Sr$_{3}$Gd$_{4}$O$_{9}$ (space group C2/m) was studied in ML-HSE06 hybrid DFT, where its estimated electronic band gap equals 4.87 eV. the PbTi$_{0.5}$Sn$_{0.5}$O$_{3}$–La$_{0.5}$Bi$_{0.5}$In$_{0.5}$Lu$_{0.5}$O$_{3}$ heterointerface, pseudomorphic on PbSnO$_{3}$(001) was studied in an ML model of a dielectric-dependent hybrid + SOC (remark: this method failed a lab check), where its conduction band offset of the second layer with respect to the first layer equals 0.94 eV. a-B$_{0.47}$Al$_{0.28}$Ti$_{0.25}$O$_{1.63}$ was studied in ML-r2SCAN with HSE06's shift (remark: a learned potential made the glass; this method failed a lab check), where its estimated Tauc optical gap equals 4.36 eV. Within ML-r2SCAN+rVV10, BiFeO$_{3}$ (11$\bar{2}$0) (R3c) covered by Li$_{3}$Sb (110) (Fm$\bar{3}$m) (remark: this method failed a lab check) is found to have a work of separation of 1.96 J/m². amorphous SiO2/HfO2 with an oxide layer of 50% Ta and 50% W was studied in ML-r2SCAN meta-GGA (remark: a learned potential made the glass; this method failed a lab check; the HfO2 is largely crystalline), where its ΔVt equals -0.231 V. Within ML-r2SCAN with HSE06 band edges, YSn$_{3}$ in contact with GaN (0001) (remark: this method failed a lab check) is found to have an electron Schottky barrier of 1.18 eV. Within an ML model of a dielectric-dependent hybrid + SOC, the KNb$_{0.5}$Ta$_{0.5}$O$_{3}$–Y$_{0.5}$La$_{0.5}$ScO$_{3}$ heterointerface, pseudomorphic on SrTiO$_{3}$(001) (remark: this method failed a lab check) is found to have a conduction band offset of the second layer with respect to the first layer of 3.17 eV. Ba$_{2}$Pd$_{6}$ZnIn (space group R$\bar{3}$) was studied in ML-r2SCAN meta-GGA, where its G-modulus equals 21.8 GPa. Sr$_{4}$MnO$_{6}$ (space group R$\bar{3}$c) was studied in ML-r2SCAN meta-GGA (remark: without LO-TO splitting), where its maximum zone-center phonon frequency (no LO-TO splitting) equals 567 1/cm. Within ML-HSE06 hybrid DFT, Rb$_{4}$AuHCl$_{2}$ (space group P2/m) is found to have an estimated electronic band gap of 3.47 eV. The (100) face of CaLa$_{2}$TiO$_{6}$ (space group P2$_{1}$/c) was studied in ML-r2SCAN+rVV10, where its ionization energy equals 5.61 eV. a Ca$_{3}$BiN (110) (Pm$\bar{3}$m)/TlCl (100) (Pm$\bar{3}$m) heterostructure was studied in ML-r2SCAN+rVV10 with HSE06 band edges, where its valence band offset of the film with respect to the substrate equals 2.78 eV.